Surrogate-model predictions

Task: estimate the ML-r²SCAN+rVV10 result for CuGaS₂(110) [I4̄2d] covered by TmNiSb(110) [F4̄3m].
Answer: work of separation 1.44 J/m²

Task: estimate the ML-r²SCAN+rVV10 result for InP(110) [F4̄3m] covered by Hf(101̄1) [P6₃/mmc] (remark: this method failed a lab check: work of separation).
Answer: work of separation 2.67 J/m²

Task: estimate the ML-r²SCAN+rVV10 result for Na(110) [Im3̄m] covered by Nb₅Te₄(100) [I4/m].
Answer: work of separation 0.48 J/m²

Task: estimate the ML-r²SCAN+rVV10 result for CuBSe₂(101) [I4̄2d] covered by MnTiO₃(101̄4) [R3̄].
Answer: work of separation 0.72 J/m²

Q: What does ML-r²SCAN+rVV10 give for P63mc AlN(11-20) on P-31m BaSb2O6(10-11)?
A: The work of separation is 2.2 J/m².

Task: estimate the ML-r²SCAN+rVV10 result for RbO(011) [Immm] covered by TiB₂(101̄2) [P6/mmm] (remark: this method failed a lab check: work of separation).
Answer: work of separation 0.61 J/m²

Q: What does ML-r²SCAN+rVV10 give for Be₂C(111) [Fm3̄m] covered by PbSb₂O₆(112̄0) [P3̄1m]?
A: The work of separation is 1.83 J/m².

Task: estimate the ML-r²SCAN+rVV10 result for CuAlTe₂(001) [I4̄2d] covered by Ir₃Ge₇(100) [Im3̄m] (remark: this method failed a lab check: work of separation).
Answer: work of separation 1.5 J/m²